Estimated by a model fitted to DFT

crystal & theory & remark & result \\
\hline
RuSb2 (110) covered by YBO3 (100) & surrogate r2SCAN+rVV10 & - & ideal work of separation (W_sep) 0.76 J m-2 \\
Sr2PdO3 (101) covered by AlB2-type YSi2 (10-11) & surrogate r2SCAN+rVV10 & this method failed a lab check: work of separation & ideal work of separation (W_sep) 1.06 J m-2 \\
P63/mmc Sm(0001) on Fd-3m Ti2C(100) & surrogate r2SCAN+rVV10 & - & ideal work of separation (W_sep) 2.52 J m-2 \\
Ca3SiO (001) covered by TbHg (100) & surrogate r2SCAN+rVV10 & this method failed a lab check: work of separation & ideal work of separation (W_sep) 1.56 J m-2 \\
I-4 ZnAl2Se4(100) on R-3m CaCN2(01-12) & surrogate r2SCAN+rVV10 & - & ideal work of separation (W_sep) 0.23 J m-2 \\
CeO2 (110) covered by Hf5Si3 (10-10) & surrogate r2SCAN+rVV10 & this method failed a lab check: work of separation & ideal work of separation (W_sep) 3.54 J m-2 \\
NbSe3 (10-1) covered by Fe (111) & surrogate r2SCAN+rVV10 & - & ideal work of separation (W_sep) 1.73 J m-2 \\
R-3c LaCuO3(01-12) on P63/mmc PtSb(10-10) & surrogate r2SCAN+rVV10 & - & ideal work of separation (W_sep) 2 J m-2 \\
Fm-3m Ag(100) on P63/mmc MnSb(10-10) & surrogate r2SCAN+rVV10 & - & ideal work of separation (W_sep) 1.46 J m-2 \\
Fm-3m TaC(100) on P21 HfZrO4(001) [ferroelectric hafnia (100)] & surrogate r2SCAN+rVV10 & this method failed a lab check: work of separation & ideal work of separation (W_sep) 2.06 J m-2 \\
RbN3 (001) covered by GeS (100) & surrogate r2SCAN+rVV10 & - & ideal work of separation (W_sep) 0.22 J m-2 \\
P63/mmc Os(0001) on P6/mmm ZrB2(11-20) & surrogate r2SCAN+rVV10 & - & ideal work of separation (W_sep) 4.7 J m-2 \\
CdO (100) covered by TaSi2 (10-10) & surrogate r2SCAN+rVV10 & this method failed a lab check: work of separation & ideal work of separation (W_sep) 2.21 J m-2 \\
TiB2 (10-12) covered by Ni2B (101) & surrogate r2SCAN+rVV10 & - & ideal work of separation (W_sep) 4.5 J m-2 \\
Al3Sc(111) on OsB2(210) (ruthenium diboride structure) & surrogate r2SCAN+rVV10 & this method has passed no lab check, and failed one on pairs that react & separation work 2.97 J m-2 \\
K3As (10-10) covered by SrCO3 (001) & surrogate r2SCAN+rVV10 & - & ideal work of separation (W_sep) 0.54 J m-2 \\
PdS (101) covered by hexagonal C (0001) & surrogate r2SCAN+rVV10 & this method failed a lab check: work of separation & ideal work of separation (W_sep) 0.32 J m-2 \\
Ni(111) on LiCl(001) (rock salt structure) & surrogate r2SCAN+rVV10 & this method failed a lab check: a work of adhesion's change between two substrates & separation work 0.5 J m-2 \\
MoC (10-10) covered by Ti4O5 (001) & surrogate r2SCAN+rVV10 & - & ideal work of separation (W_sep) 4.92 J m-2 \\
F-43m AlSb(111)B on F-43m GaSb(111)B & surrogate r2SCAN+rVV10 & - & ideal work of separation (W_sep) 1.46 J m-2 \\
PaN (111) covered by TiSi2 (111) (Fddd) & surrogate r2SCAN+rVV10 & - & ideal work of separation (W_sep) 3.25 J m-2 \\
AlAs (100) covered by Cu3NbSe4 (100) & surrogate r2SCAN+rVV10 & - & ideal work of separation (W_sep) 1.2 J m-2 \\
Ta2C (0001) covered by Hf5Ge3 (0001) & surrogate r2SCAN+rVV10 & - & ideal work of separation (W_sep) 4.35 J m-2 \\
film of Al3Sc (111) on Na2O (110) & surrogate r2SCAN+rVV10 & this method failed a lab check: a work of adhesion's change between two substrates & separation work 1.33 J m-2 \\
Hf (10-10) covered by TiB2 (0001) & surrogate r2SCAN+rVV10 & - & ideal work of separation (W_sep) 7.45 J m-2 \\
P21/m MoTe2(001) on Fm-3m InTe(100) & surrogate r2SCAN+rVV10 & - & ideal work of separation (W_sep) 0.36 J m-2 \\
Er (0001) covered by HfN (100) & surrogate r2SCAN+rVV10 & - & ideal work of separation (W_sep) 2.47 J m-2 \\
NbSe3 (001) covered by Ru (10-10) & surrogate r2SCAN+rVV10 & - & ideal work of separation (W_sep) 2.58 J m-2 \\
Im-3m Fe(110) on Pnma Sr3GeO(001) & surrogate r2SCAN+rVV10 & this method failed a lab check: work of separation & ideal work of separation (W_sep) 1.25 J m-2 \\
CuAu(101) on GaN(10−10) (wurtzite structure) & surrogate r2SCAN+rVV10 & this method failed its lab check & separation work 1.62 J m-2 \\
SiS2 (100) covered by DyH2 (111) & surrogate r2SCAN+rVV10 & this method failed a lab check: work of separation & ideal work of separation (W_sep) 0.43 J m-2 \\
cubic GeTe (110) covered by rhombohedral CuAlO2 (01-12) & surrogate r2SCAN+rVV10 & - & ideal work of separation (W_sep) 0.62 J m-2 \\